To the reader: each result here is what a machine-learned model estimates the named functional would give, not a calculation or measurement. Some random noise has been added.

The estimated HSE number for the pairwise binding energy of a pair of adjacent defects in 1L-MoSe2 comprising substitutional Sc on the Mo site and a single Li adatom (remark: all defects neutral) is 1.9 eV.
If estimated HSE is used for the manganese-iron pair (Mn_i–Fe_i) in monoclinic gallium(III) oxide, the resulting binding energy (positive if they attract) (between neutral defects) is 0.85 eV.
In estimated HSE, the binding energy E$_{b}$ (positive means attraction) for neutral defects associated with interstitial Ni next to interstitial Ru in rutile SnO2 (P42/mnm) is -0.56 eV.
The estimated HSE Eb (neutral defects, > 0 is attractive) for the vacancy–ruthenium complex (Va_{Si}–Ruᵢ) in zinc-blende SiC is about 9.01 eV.
Property: E_bind (neutral defects, positive if bound); system: the Ta_Sn–Ni_i center in rutile tin dioxide (No. 136); estimated HSE value: 0.3 eV.
The value we adopt for the estimated HSE association energy for neutral pair from neutral constituents (positive if bound) of a Ti atom occupying an Al lattice site neighboring a Na interstitial in aluminum arsenide AlAs is 0.34 eV.
